Formula, Method, Remark, W_sep [J/m^2]
BeTe(110) [F-43m] deposited on RuSi(100) [P2_13], ML-r2SCAN+rVV10, this method failed a lab check, 1.31